Compound	Space group	Theory	Interband ε2 at 0.5 eV
hexagonal Sc₅Ta₄Nb₂Bi₄Se₉	P6̄, #174	ML-r2SCAN	19.8